Machine-learning estimates for materials that may not exist (not calculations):

Formula & Functional & Remark & Result \\
\hline
Hg0.3125Cd0.6875S0.875Se0.125/MgSe0.25Te0.75 interface, (001) orientation, at the in-plane lattice constant of InP & ML-HSE06 with spin–orbit coupling & this method failed a lab check & valence band offset (Hg0.3125Cd0.6875S0.875Se0.125 relative to MgSe0.25Te0.75) -0.59 eV \\
Zn0.6875Cd0.3125Se/Zn0.5625Mg0.4375S0.0625Se0.6875Te0.25 interface, (001) orientation, at the in-plane lattice constant of ZnS0.5Te0.5 & ML-HSE06 with spin–orbit coupling & this method failed a lab check & valence band offset (Zn0.6875Cd0.3125Se relative to Zn0.5625Mg0.4375S0.0625Se0.6875Te0.25) -0.14 eV \\
Al0.5625Ga0.4375P/In0.375Al0.625P on Ge(110) & ML-HSE06 with spin–orbit coupling & this method failed a lab check & valence band offset (Al0.5625Ga0.4375P relative to In0.375Al0.625P) 0.15 eV \\
GaAs0.5P0.5/Al0.8125Ga0.1875As0.1875P0.8125 interface, (001) orientation, at the in-plane lattice constant of Al0.5Ga0.5P & ML-HSE06 with spin–orbit coupling & this method failed a lab check & valence band offset (GaAs0.5P0.5 relative to Al0.8125Ga0.1875As0.1875P0.8125) 0.71 eV \\
In0.625Al0.25Ga0.125As/In0.6875Al0.0625Ga0.25As0.6875Sb0.3125 interface, (110) orientation, at the in-plane lattice constant of GaAs0.625Sb0.375 & ML-HSE06 with spin–orbit coupling & this method failed a lab check & valence band offset (In0.625Al0.25Ga0.125As relative to In0.6875Al0.0625Ga0.25As0.6875Sb0.3125) -0.57 eV \\
Al0.3125Ga0.6875P0.8125Sb0.1875/GaAs0.3125P0.6875 interface, (001) orientation, at the in-plane lattice constant of GaAs & ML-HSE06 with spin–orbit coupling & this method failed a lab check & valence band offset (Al0.3125Ga0.6875P0.8125Sb0.1875 relative to GaAs0.3125P0.6875) 0.02 eV \\
Si/Si interface, (001) orientation, at the in-plane lattice constant of GaSb & ML-HSE06 with spin–orbit coupling & this method failed a lab check & valence band offset (first layer relative to the second layer) 0.01 eV \\
Al0.8125Ga0.1875As/Al0.9375Ga0.0625As0.3125P0.6875 interface, (001) orientation, at the in-plane lattice constant of GaAs & ML-HSE06 with spin–orbit coupling & this method failed a lab check & valence band offset (Al0.8125Ga0.1875As relative to Al0.9375Ga0.0625As0.3125P0.6875) 0.30 eV \\
In0.3125Al0.6875As0.3125P0.6875/AlAs0.375P0.625 on GaAs(001) & ML-HSE06 with spin–orbit coupling & this method failed a lab check & valence band offset (In0.3125Al0.6875As0.3125P0.6875 relative to AlAs0.375P0.625) 0.10 eV \\
In0.4375Ga0.5625Sb/In0.8125Al0.1875As interface, (001) orientation, at the in-plane lattice constant of In0.25Al0.75Sb & ML-HSE06 with spin–orbit coupling & this method failed a lab check & valence band offset (In0.4375Ga0.5625Sb relative to In0.8125Al0.1875As) 0.50 eV \\
GaAs0.375Sb0.625/InAs0.25P0.75 interface, (001) orientation, at the in-plane lattice constant of AlP & ML-HSE06 with spin–orbit coupling & this method failed a lab check & valence band offset (GaAs0.375Sb0.625 relative to InAs0.25P0.75) 0.93 eV \\
In0.5Al0.5As/Zn0.5Cd0.5Se0.5625Te0.4375 on InAs(001) & ML-HSE06 with spin–orbit coupling & this method failed a lab check & valence band offset (In0.5Al0.5As relative to Zn0.5Cd0.5Se0.5625Te0.4375) 0.27 eV \\
In0.8125Al0.1875As/In0.75Al0.25As0.125P0.875 interface, (001) orientation, at the in-plane lattice constant of InP & ML-HSE06 with spin–orbit coupling & this method failed a lab check & valence band offset (In0.8125Al0.1875As relative to In0.75Al0.25As0.125P0.875) 0.44 eV \\
In0.0625Al0.9375As0.3125P0.6875/Al0.8125Ga0.1875As0.875P0.125 interface, (001) orientation, at the in-plane lattice constant of In0.4375Ga0.5625As & ML-HSE06 with spin–orbit coupling & this method failed a lab check & valence band offset (In0.0625Al0.9375As0.3125P0.6875 relative to Al0.8125Ga0.1875As0.875P0.125) -0.21 eV \\
InAs/In0.4375Al0.4375Ga0.125As interface, (001) orientation, at the in-plane lattice constant of GaAs & ML-HSE06 with spin–orbit coupling & this method failed a lab check & valence band offset (InAs relative to In0.4375Al0.4375Ga0.125As) 0.42 eV \\
InAs/In0.125Al0.875As0.5Sb0.5 interface, (001) orientation, at the in-plane lattice constant of GaSb & ML-HSE06 with spin–orbit coupling & this method failed a lab check & valence band offset (InAs relative to In0.125Al0.875As0.5Sb0.5) -0.05 eV \\
AlAs0.3125P0.6875/In0.0625Ga0.9375As interface, (001) orientation, at the in-plane lattice constant of InP & ML-HSE06 with spin–orbit coupling & this method failed a lab check & valence band offset (AlAs0.3125P0.6875 relative to In0.0625Ga0.9375As) -0.68 eV \\
GaAs0.5Sb0.5/In0.625Al0.375As0.4375P0.5625 on InP(001) & ML-HSE06 with spin–orbit coupling & this method failed a lab check & valence band offset (GaAs0.5Sb0.5 relative to In0.625Al0.375As0.4375P0.5625) 0.76 eV \\
In0.375Ga0.625P0.25Sb0.75/InAs interface, (001) orientation, at the in-plane lattice constant of GaSb & ML-HSE06 with spin–orbit coupling & this method failed a lab check & valence band offset (In0.375Ga0.625P0.25Sb0.75 relative to InAs) 0.46 eV \\
InAs0.4375P0.5625/Al0.375Ga0.625As interface, (110) orientation, at the in-plane lattice constant of Ge & ML-HSE06 with spin–orbit coupling & this method failed a lab check & valence band offset (InAs0.4375P0.5625 relative to Al0.375Ga0.625As) 0.30 eV \\
In0.125Al0.0625Ga0.8125Sb/MgS0.4375Se0.0625Te0.5 interface, (110) orientation, at the in-plane lattice constant of AlSb & ML-HSE06 with spin–orbit coupling & this method failed a lab check & valence band offset (In0.125Al0.0625Ga0.8125Sb relative to MgS0.4375Se0.0625Te0.5) 1.75 eV \\
GaAs0.25Sb0.75/Al0.4375Ga0.5625As0.5Sb0.5 interface, (110) orientation, at the in-plane lattice constant of In0.25Al0.75As & ML-HSE06 with spin–orbit coupling & this method failed a lab check & valence band offset (GaAs0.25Sb0.75 relative to Al0.4375Ga0.5625As0.5Sb0.5) 0.49 eV \\
ZnS0.4375Se0.5625/Al0.25Ga0.75As interface, (001) orientation, at the in-plane lattice constant of GaAs & ML-HSE06 with spin–orbit coupling & this method failed a lab check & valence band offset (ZnS0.4375Se0.5625 relative to Al0.25Ga0.75As) -0.96 eV \\
Si0.125Ge0.875/MgS0.875Se0.125 interface, (001) orientation, at the in-plane lattice constant of Si0.5Ge0.5 & ML-HSE06 with spin–orbit coupling & this method failed a lab check & valence band offset (Si0.125Ge0.875 relative to MgS0.875Se0.125) 2.53 eV \\
AlP/Al0.9375Ga0.0625As interface, (001) orientation, at the in-plane lattice constant of GaAs & ML-HSE06 with spin–orbit coupling & this method failed a lab check & valence band offset (AlP relative to Al0.9375Ga0.0625As) -0.39 eV \\
In0.0625Al0.6875Ga0.25N/Al0.1875Ga0.8125N interface, (0001) orientation, at the in-plane lattice constant of GaN & ML-HSE06 with spin–orbit coupling & this method failed a lab check & valence band offset (In0.0625Al0.6875Ga0.25N relative to Al0.1875Ga0.8125N) -0.25 eV \\
In0.625Ga0.375As/GaP interface, (001) orientation, at the in-plane lattice constant of GaP0.8125Sb0.1875 & ML-HSE06 with spin–orbit coupling & this method failed a lab check & valence band offset (In0.625Ga0.375As relative to GaP) 0.69 eV \\
In0.25Al0.75N/Mg0.25Cd0.0625Zn0.6875O interface, (0001) orientation, at the in-plane lattice constant of Cd0.25Zn0.75O & ML-HSE06 with spin–orbit coupling & this method failed a lab check & valence band offset (In0.25Al0.75N relative to Mg0.25Cd0.0625Zn0.6875O) -0.04 eV \\
Al0.25Ga0.75As/In0.3125Ga0.6875P on InP(001) & ML-HSE06 with spin–orbit coupling & this method failed a lab check & valence band offset (Al0.25Ga0.75As relative to In0.3125Ga0.6875P) 0.19 eV \\
In0.6875Al0.3125P/Ge interface, (001) orientation, at the in-plane lattice constant of ZnSe & ML-HSE06 with spin–orbit coupling & this method failed a lab check & valence band offset (In0.6875Al0.3125P relative to Ge) -1.12 eV \\
In0.0625Al0.75Ga0.1875As/GaAs0.625P0.375 on GaAs(001) & ML-HSE06 with spin–orbit coupling & this method failed a lab check & valence band offset (In0.0625Al0.75Ga0.1875As relative to GaAs0.625P0.375) -0.29 eV \\
ZnSe0.6875Te0.3125/Hg0.375Zn0.3125Cd0.3125S interface, (001) orientation, at the in-plane lattice constant of GaAs & ML-HSE06 with spin–orbit coupling & this method failed a lab check & valence band offset (ZnSe0.6875Te0.3125 relative to Hg0.375Zn0.3125Cd0.3125S) 0.87 eV \\